Crystal, Symmetry, Case, Theory, Remark, Result
LaPdPtIn₂ intermetallic, "P4/nmm, #129", (001) slab, ML-r²SCAN, -, CO adsorption energy (r2SCAN) -1.3 eV
yttrium cobalt germanide Y₂CoGe₂, "P6/mmm, #191", -, ML-r²SCAN, -, predicted E_gap 0.0 eV
rubidium silver neptunium oxide RbAgNpO₄, "I-4, #82", -, ML-HSE, -, predicted E_gap 2.6 eV
cobalt iron aluminum selenide CoFeAlSe₄, "P4₁22, #91", at 300 K, ML-r²SCAN+rVV10, -, isotopically pure lattice thermal conductivity 6 W m-1 K-1
amorphous Si69Mg21Y10 oxynitride with 20% N, -, -, an ML model of a learned potential, -, mass density (ρ) 2.9 g/cm³
Ba₂Zn₂GeSi, "P4mm, #99", -, ML-r²SCAN, -, predicted E_gap 0.0 eV
TiFeRuSi, P4/nmm, (001) surface, ML-r²SCAN, -, IP 3.7 eV
Al₀.₆₇Si₀.₃₃O₁.₂₁N₀.₃ glass, -, -, ML-HSE, a learned potential made the glass, predicted E_g including tail states 4.4 eV